Values estimated by a neural network for real and hypothetical materials

Calculations on Nd on Sc's site in YScO3 (space group Pnma) (in the growth that favours it most) with ML-r²SCAN with HSE06 band edges (remark: further charges may be stable) yield a formation energy with Fermi level in mid gap of 1.31 eV. With an ML model of the study of a defect (r²SCAN, against HSE06's band edges), we obtain for interstitial F in Ta3N5 (space group Cmcm) (remark: further charges may be stable) a defect's formation energy in mid-gap, under the growth that favours it of 2.13 eV. With an ML model of the study of a defect (r²SCAN, against HSE06's band edges), we obtain for a Se_{Te} center in GeTe3O8 (space group Ia-3) (remark: further charges may be stable) a defect's formation energy in mid-gap, under the growth that favours it of 0.44 eV. Calculations on O vacancy in SbPO4 (space group P21/m) (in the growth that favours it most) with ML-r²SCAN+rVV10 with HSE06 band edges (remark: further charges may be stable) yield a formation energy with Fermi level in mid gap of 1.27 eV. With ML-r²SCAN with HSE06 band edges, we obtain for a Li_{Mg} center in zinc-blende magnesium monosulfide (under the most favorable growth conditions for the defect) (remark: further charges may be stable) a formation energy with Fermi level in mid gap of 0.29 eV. With ML-r²SCAN with HSE06 band edges, we obtain for a Ga_{Ca} center in Ca11Ga15BiO35 (calcium gallium bismuth oxide) (space group I222) (under the most favorable growth conditions for the defect) (remark: further charges may be stable) a formation energy with Fermi level in mid gap of 1.47 eV. Calculations on a Ni_{Mg} center in MgCuP (magnesium copper phosphide) (space group Pnma) (under the most favorable growth conditions for the defect) with ML-r²SCAN with HSE06 band edges (remark: further charges may be stable) yield a formation energy with Fermi level in mid gap of 1.24 eV. With ML-r²SCAN with HSE06 band edges, we obtain for a F_{O} center in BaTe4O9 (space group C2/c) (under the most favorable growth conditions for the defect) (remark: further charges may be stable) a formation energy with Fermi level in mid gap of 0.68 eV. Calculations on interstitial N in YSc3O6 (space group P21/m) with an ML model of the study of a defect (r²SCAN, against HSE06's band edges) (remark: further charges may be stable) yield a defect's formation energy in mid-gap, under the growth that favours it of 5.69 eV. With ML-r²SCAN+rVV10 with HSE06 band edges, we obtain for a Ga_{Se} center in Sr2Al2Se5 (strontium aluminum selenide) (space group Pbca) (under the most favorable growth conditions for the defect) (remark: further charges may be stable) a formation energy with Fermi level in mid gap of 2.37 eV. With ML-r²SCAN+rVV10 with HSE06 band edges, we obtain for Sn on Bi's site in Ba2BiInSe5 (space group Cmc21) (in the growth that favours it most) (remark: further charges may be stable) a formation energy with Fermi level in mid gap of 0.29 eV. Calculations on a Cu_{Ga} center in ordered Ga0.25Al0.75N (space group P-43m) (under the most favorable growth conditions for the defect) with ML-r²SCAN with HSE06 band edges (remark: further charges may be stable) yield a formation energy with Fermi level in mid gap of 3.74 eV.